Estimated by a model fitted to DFT

{"compound": "IrGe₄(101̄1)/Ni₃P(100) interface", "method": "ML-estimated r²SCAN+rVV10", "work of separation [J/m²]": 2.52}
{"compound": "AlInAs₂(112) [zincblende (110)]/Mg₃P₂(110) interface", "method": "ML-estimated r²SCAN+rVV10", "work of separation [J/m²]": 1.63}
{"compound": "ScPt(110)/MgAg(111) interface", "method": "ML-estimated r²SCAN+rVV10", "work of separation [J/m²]": 1.95}
{"compound": "I4/mmm SrGa4(103) on P63/mmc Ru(0001)", "method": "ML-estimated r²SCAN+rVV10", "work of separation [J/m²]": 2.95}
{"compound": "ZrTe(101̄0)/AgScO₂(0001) interface", "method": "ML-estimated r²SCAN+rVV10", "remark": "this method failed a lab check: work of separation", "work of separation [J/m²]": 1.08}
{"compound": "Pd(111)/ZrC(100) interface", "method": "ML-estimated r²SCAN+rVV10", "work of separation [J/m²]": 3.22}
{"compound": "ScPdSb(110)/CdTe(110) interface", "method": "ML-estimated r²SCAN+rVV10", "work of separation [J/m²]": 1.49}
{"compound": "Pm-3m TmMg(100) on Pm-3m PdCu3(100)", "method": "ML-estimated r²SCAN+rVV10", "work of separation [J/m²]": 3.63}
{"compound": "YIr₂(111)/ZrS₂(0001) interface", "method": "ML-estimated r²SCAN+rVV10", "remark": "this method failed a lab check: work of separation", "work of separation [J/m²]": 2.03}
{"compound": "Mo(111)/Rb₂PtCl₆(111) interface", "method": "ML-estimated r²SCAN+rVV10", "remark": "this method failed a lab check: work of separation", "work of separation [J/m²]": 1.56}
{"compound": "YF₃(010)/BaZrN₂(001) interface", "method": "ML-estimated r²SCAN+rVV10", "work of separation [J/m²]": 0.45}
{"compound": "TaB(010)/AgScSe₂(101̄0) interface", "method": "ML-estimated r²SCAN+rVV10", "remark": "this method failed a lab check: work of separation", "work of separation [J/m²]": 2.7}